PdAuO2 in P6_3/mmc | ML-r²SCAN | cohesive energy per atom with spin-orbit coupling (SOC): 3.65 eV atom⁻¹
Ni2Sc2O5 in P-3 | ML-r2SCAN+U | Poisson's coefficient ν: 0.309
PdCu2SiN4 in P4_2/nnm | ML-r²SCAN | cohesive energy: 4.39 eV atom⁻¹
Tb2(CO3)3 in Pnma | ML-r2SCAN+U shifted to the HSE06 gap | long-wavelength birefringence: 0.109